Estimates, from a fitted model

Columns: ML-estimated highest optical mode frequency [cm⁻¹]; ML-estimated heat of formation [eV atom⁻¹]
TiTe2WO9 = 961 -1.9
ZnIn2Te1.76O2.24 = 574 -1.2
CsV(GeO3)2 = 928 -2.2
NaNdO2 = 447 -3.0
LiCdFeAgP2 = 399 -0.34
Sc2Fe2B2H4O11 = 2316 -2.3
Ni2PHO5 = 2490 -1.8
RbLi2AlCO5 = 1482 -2.5
EuZnAl5O10 (P21/c) = 855 -3.3
Mg2Nb4O11 = 864 -3.0
Li2.85Na0.15TeHO4 = 1392 -1.8
CeB2Rh1.9Ir0.1C = 1060 -0.66
PrNbSr2O6 = 751 -3.3
Pr3Br8 = 179 -2.2
SbI3F2 = 403 -1.0
Nb4InPb6Cl6 = 298 -0.76